Output of a DFT surrogate for real and hypothetical materials:

BaHf$_{0.5}$Ge$_{0.5}$O$_{3}$/KNbO$_{3}$ interface, coherently strained to (001)-oriented La$_{0.5}$Bi$_{0.5}$Al$_{0.25}$Sc$_{0.75}$O$_{3}$ by an ML model of a dielectric-dependent hybrid + spin-orbit coupling (remark: this method failed a lab check) → band offset VBM(BaHf$_{0.5}$Ge$_{0.5}$O$_{3}$) − VBM(KNbO$_{3}$) -0.3 eV
β-Al$_{0.5}$In$_{0.25}$Ga$_{1.25}$O$_{3}$/β-AlIn$_{0.25}$Ga$_{0.75}$O$_{3}$ interface, coherently strained to ($\bar{2}$01)-oriented β-Al$_{0.5}$Ga$_{1.5}$O$_{3}$ by an ML model of a dielectric-dependent hybrid + spin-orbit coupling (remark: this method failed a lab check) → band offset VBM(β-Al$_{0.5}$In$_{0.25}$Ga$_{1.25}$O$_{3}$) − VBM(β-AlIn$_{0.25}$Ga$_{0.75}$O$_{3}$) 0.2 eV